## NiZn on AlN(0001)
ML-r2SCAN with HSE06 band edges results
remark: this method failed a lab check
Schottky barrier height for electrons: 2.56 eV

## Ti2Ga3 on O-terminated diamond(001)
ML-r2SCAN with HSE06 band edges results
remark: this method failed a lab check
Schottky barrier height for electrons: 2.99 eV

## ScGa2 on Si(110)
ML-r2SCAN with HSE06 band edges results
remark: this method failed a lab check
Schottky barrier height for electrons: 0.35 eV

## Ti3Pd5 on AlP(001)
ML-r2SCAN with HSE06 band edges results
remark: this method failed a lab check
Schottky barrier height for electrons: 0.69 eV

## Zr5Si3 on O-terminated diamond(001)
ML-r2SCAN with HSE06 band edges results
remark: this method failed a lab check
Schottky barrier height for electrons: 3.17 eV

## VH2 on AlGaN2(000-1)
ML-r2SCAN with HSE06 band edges results
remark: this method failed a lab check
Schottky barrier height for electrons: 1.71 eV

## CuAl on F-terminated diamond(001)
ML-r2SCAN with HSE06 band edges results
remark: this method failed a lab check
Schottky barrier height for electrons: 1.11 eV

## PdSi on 3C-SiC(110)
ML-r2SCAN with HSE06 band edges results
remark: this method failed a lab check
Schottky barrier height for electrons: 0.62 eV